Estimates, from a fitted model

# ML-estimated formation enthalpy [eV per atom]; ML-estimated bulk modulus [GPa]; ML-estimated volume per atom [Å³ per atom]; ML-estimated Debye θ [kelvin]
Ga3In3Li2S10: -1.0, 38.6, 22, 270
Cs3Y4AsO10: -3.0, 85, 17.4, 340
Tl8Hg2Pb3Br18: -0.9, 17.7, 32, 110
MgTeO4: -1.9, 154, 11.0, 570
VO3: -2.1, 51, 13.1, 420
Li1.94In0.3825Si1.1475Ag0.53: -0.25, 52, 16.2, 390
SbH5 (C2/m, no. 12): 0.28, 5.5, 15.2, 180
Cs2KLaCl6: -2.5, 16.5, 37, 160
zinc hydride (ZnH2): 0.04, 23.2, 11.1, 330
Cu2Cd: -0.03, 107, 14.4, 260
Rb3AgMo2O8 (P-3m1, no. 164): -1.9, 31.1, 18.6, 210
MnLa3O8: -3.0, 123, 14.2, 370
ZrBr0.75Cl0.25O0.43: -2.1, 45.0, 21, 240
CaBr2H4O2: -1.5, 22.7, 15.3, 240
Hf3H4O5: -2.4, 148, 9.6, 440
PSe2: -0.16, 15.7, 27, 160
ZrSb: -0.9, 95, 24, 300
Si2SF14: -2.7, 10.8, 13.4, 220
Rb11Pd6O21: -1.1, 32.6, 19.7, 210
sodium tetrafluorobromate (NaBrF4): -1.6, 20.2, 15.2, 220
TiZnF6: -3.3, 22.0, 12.8, 380
Mg2SiNi2C: -0.28, 124, 12.9, 440
Ga5W2: -0.05, 153, 15.8, 340
GdFeS3 (Pnma, no. 62): -1.4, 81, 19.3, 300
CaBr2O6: -0.78, 30.0, 15.4, 280
BaCaTa2O7 (Immm): -3.3, 116, 14.0, 400
ReSr2KO6: -2.5, 83, 14.9, 320
Fe4CO4: -1.3, 144, 10.4, 450
OBr: -0.07, 8.9, 22, 140
Cu3S2: -0.27, 89, 15.6, 290
RuVO4: -1.8, 171, 10.9, 530
Fe0.8Co0.2B4: -0.22, 249, 7.3, 940